formula; symmetry; system; functional; formation enthalpy [eV]
CaMn7O12; Im-3; neutral Ca vacancy, Ca-rich; ML-r2SCAN+U; 7.2
Rb2GdLuO4; P2/m; V_Gd^0, Gd-rich; ML-r2SCAN+rVV10; 12.7
FeSb3S6; P6_322; V_Sb^0, Sb-rich; ML-r2SCAN; 1.4
BaTi3Cr4Te2O18; R3m; V_O^0, O-rich; ML-r2SCAN+U; 2.5
YRh3; P6_3/mmc; V_Rh^0, Rh-rich; ML-r2SCAN; 1.2
GaCa4N3; P6_3/mmc; V_N^0, N-rich; ML-r2SCAN; 1.7
SrLa7Zr6N14; R-3; V_N^0, N-rich; ML-r2SCAN; 3.7
Sr6YRu17; R3m; V_Ru^0, Ru-rich; ML-r2SCAN; 0.4